None of the values below was calculated or measured; each is a machine-learned estimate of what the named method would yield. Some random noise has been added.

The ML-estimated hybrid DFT (HSE06) data give the binding energy E_b (positive = bound) for neutral pair from neutral constituents for a pair made of phosphorus at the hafnium position and a scandium interstitial in ferroelectric orthorhombic HfO2 as 3.4 eV.
The segregation energy (dopant energy at the best interface site minus that inside the semiconductor) that ML-estimated DFT (r2SCAN) assigns to Bi occupying one Ge site where Ru2Si meets Ge (111) (remark: an idealized interface) is -1.44 eV.
For interstitial Cl where PdGa (relaxed from COD 8103055) meets Si (110) (remark: an idealized interface), ML-estimated DFT (r2SCAN) gives the segregation energy as -3.5 eV.
As for an overlayer of Rh (001) on spinel-type ZnGa2O4 (001) with 1/3 ML of C at the buried interface (remark: not checked against measurements), the impurity-modified work of separation with ML-estimated DFT (r2SCAN) comes out at 0.9 J/m2.
Next is Si on Zn's site next to vanadium on Zn's site in ZnTe (F-43m), where ML-estimated hybrid DFT (HSE06) puts the pair binding energy (positive = bound) for neutral defects at about 1.1 eV.
The ML-estimated r2SCAN+rVV10 number for the relaxed separation work (lower of the values for leaving the impurity on the film or on the substrate) of rock salt-type SrO (001) covered first with 2.3 atoms/nm² of F and then with Au (111) (remark: this method failed a lab check: a work of adhesion's change between two substrates) is 0.8 J/m2.
Our ML-estimated DFT (r2SCAN) estimate of the interface segregation energy (referenced to the dopant inside the semiconductor, negative if the best interface site attracts it) for an extra Nb atom between lattice sites at the Si (110) face beneath a layer of W (remark: an idealized interface) is -1.9 eV.
With ML-estimated hybrid DFT (HSE06), the E_bind (neutral defects, positive = bound) for Co at an interstitial site complexed with substitutional Sr in Si is 2.4 eV.
Method: ML-estimated hybrid DFT (HSE06); property: pair binding strength (energy by which the neutral pair lies below its separate neutral constituents); structure: the Se_S substitutional defect in the first coordination shell of one Mo atom in place of a host W atom in ML WS2; value: about 0.1 eV.
For interstitial Ni next to interstitial Zn in diamond-cubic Ge (Fd-3m), the pairing energy (neutral pair from neutral constituents, energy released on pairing) expected from ML-estimated hybrid DFT (HSE06) is 0.8 eV.
